Rough figures, taken from calculations and perturbed at random

| compound | system | method | ε(+2/+1) − E_V [eV] |
|---|---|---|---|
| bixbyite In2O3 | nearest-neighbour configuration of substitutional Zr on the In site and the O vacancy | approximate HSE06 | 2.43 |